Approximate values from a learned model for possibly hypothetical materials (not calculations):

## Ba₂BiInSe₅ in Cmc2₁, Sn incorporated on the In sublattice (Sn_In), under the most favorable growth conditions for the defect
ML-r²SCAN+rVV10 with HSE06 band edges results
remark: further charges may be stable
defect formation enthalpy with the Fermi energy at midgap: 0.09 eV

## C₂F₆Na₂O₄Sb₂ in C2/c, F-on-Sb antisite (F_Sb), under the most favorable growth conditions for the defect
ML-r²SCAN with HSE06 band edges results
remark: further charges may be stable
defect formation enthalpy with the Fermi energy at midgap: 2.17 eV

## CuGeLa₃S₇ in P6₃, Ga incorporated on the Ge sublattice (Ga_Ge), under the most favorable growth conditions for the defect
ML-r²SCAN with HSE06 band edges results
remark: further charges may be stable
defect formation enthalpy with the Fermi energy at midgap: -0.41 eV

## Na2Se7 in P21/c, Se vacancy, in the growth that favours it most
ML-r²SCAN+rVV10 with HSE06 band edges results
remark: further charges may be stable
defect formation enthalpy with the Fermi energy at midgap: 0.47 eV

## Au₂MgO₂ in I4₁/amd, Au-on-Mg antisite (Au_Mg), under the most favorable growth conditions for the defect
ML-r²SCAN+rVV10 with HSE06 band edges results
remark: further charges may be stable
defect formation enthalpy with the Fermi energy at midgap: 0.90 eV

## CuNbO₃ in C2/m, F incorporated on the O sublattice (F_O), under the most favorable growth conditions for the defect
ML-r²SCAN with HSE06 band edges results
remark: further charges may be stable
defect formation enthalpy with the Fermi energy at midgap: 0.74 eV

## AgBaO₉P₃ in P2₁2₁2₁, interstitial Ni atom (Niᵢ), under the most favorable growth conditions for the defect
ML-r²SCAN with HSE06 band edges results
remark: further charges may be stable
defect formation enthalpy with the Fermi energy at midgap: 2.90 eV

## S₄SrY₂ in Cmcm, interstitial H atom (Hᵢ), under the most favorable growth conditions for the defect
ML-r²SCAN+rVV10 with HSE06 band edges results
remark: further charges may be stable
defect formation enthalpy with the Fermi energy at midgap: 0.59 eV

## SrSi2GeP4 in P-1, C on P's site, in the growth that favours it most
ML-r²SCAN with HSE06 band edges results
remark: further charges may be stable
defect formation enthalpy with the Fermi energy at midgap: 1.94 eV

## beta-zirconium nitride bromide, Ag incorporated on the Zr sublattice (Ag_Zr), under the most favorable growth conditions for the defect
ML-r²SCAN+rVV10 with HSE06 band edges results
remark: further charges may be stable
defect formation enthalpy with the Fermi energy at midgap: 3.77 eV

## FeInP2 in P-4m2, In on Fe's site, in the growth that favours it most
ML-r²SCAN with HSE06 band edges results
remark: further charges may be stable
defect formation enthalpy with the Fermi energy at midgap: 0.59 eV

## zinc silicon diphosphide in I-42d, O incorporated on the Si sublattice (O_Si), under the most favorable growth conditions for the defect
ML-r²SCAN with HSE06 band edges results
remark: further charges may be stable
defect formation enthalpy with the Fermi energy at midgap: 2.98 eV

## dimagnesium titanate in P4₁22, C incorporated on the O sublattice (C_O)
an ML model of the study of a defect (r²SCAN, against HSE06's band edges) results
remark: further charges may be stable
E_form (mid-gap Fermi level, growth conditions favoring the defect): 3.57 eV

## Se₅Sr₂Y₂ in C2/m, Se self-interstitial (Seᵢ), under the most favorable growth conditions for the defect
ML-r²SCAN+rVV10 with HSE06 band edges results
remark: further charges may be stable
defect formation enthalpy with the Fermi energy at midgap: 1.26 eV

## CdGa₄P₄Te in R3m, vacant P site (Va_P), under the most favorable growth conditions for the defect
ML-r²SCAN with HSE06 band edges results
remark: further charges may be stable
defect formation enthalpy with the Fermi energy at midgap: 1.86 eV

## ordered AlAs₀.₅P₀.₅ in P-4m2, interstitial H atom (Hᵢ)
an ML model of the study of a defect (r²SCAN, against HSE06's band edges) results
remark: further charges may be stable
E_form (mid-gap Fermi level, growth conditions favoring the defect): 1.87 eV

## Li₂Sn₂Te₃ in R-3m, interstitial H atom (Hᵢ)
an ML model of the study of a defect (r²SCAN, against HSE06's band edges) results
remark: further charges may be stable
E_form (mid-gap Fermi level, growth conditions favoring the defect): 1.55 eV

## ordered PbZr₀.₇₅Ti₀.₂₅O₃ in P1, Al incorporated on the Zr sublattice (Al_Zr), under the most favorable growth conditions for the defect
ML-r²SCAN with HSE06 band edges results
remark: further charges may be stable
defect formation enthalpy with the Fermi energy at midgap: 0.05 eV

## MgSc2HfS6 in R3, H on S's site, in the growth that favours it most
ML-r²SCAN with HSE06 band edges results
remark: further charges may be stable
defect formation enthalpy with the Fermi energy at midgap: 1.05 eV

## B₂₄CMg₂ in P-4n2, interstitial Au atom (Auᵢ), under the most favorable growth conditions for the defect
ML-r²SCAN with HSE06 band edges results
remark: further charges may be stable
defect formation enthalpy with the Fermi energy at midgap: 6.99 eV

## Cd₂InLiS₄ in I-42m, Cd-on-Li antisite (Cd_Li), under the most favorable growth conditions for the defect
ML-r²SCAN with HSE06 band edges results
remark: further charges may be stable
defect formation enthalpy with the Fermi energy at midgap: -0.55 eV

## FK₃Po in Pm-3m, interstitial H atom (Hᵢ)
an ML model of the study of a defect (r²SCAN+rVV10, against HSE06's band edges) results
remark: further charges may be stable
E_form (mid-gap Fermi level, growth conditions favoring the defect): 1.98 eV

## AlCuS₄Zn₂ in I-42m, vanadium incorporated on the Cu sublattice, under the most favorable growth conditions for the defect
ML-r²SCAN with HSE06 band edges results
remark: further charges may be stable
defect formation enthalpy with the Fermi energy at midgap: 1.72 eV

## LiAuF4 in C2/c, S on F's site, in the growth that favours it most
ML-r²SCAN with HSE06 band edges results
remark: further charges may be stable
defect formation enthalpy with the Fermi energy at midgap: 5.65 eV